Q: What does ML-r2SCAN+rVV10 give for VPdTe₅ (2L) (remark: this method failed a lab check)?
A: The work of separation is 0.394 J/m^2.

Q: What does ML-r2SCAN+rVV10 give for NiSb (2L) (remark: this method failed a lab check)?
A: The work of separation is 0.534 J/m^2.

Task: estimate the ML-r2SCAN+rVV10 result for bilayer SbS2 (remark: this method failed a lab check).
Answer: work of separation 0.318 J/m^2

Task: estimate the ML-r2SCAN+rVV10 result for In₂S₃ (2L) (remark: this method failed a lab check).
Answer: work of separation 0.311 J/m^2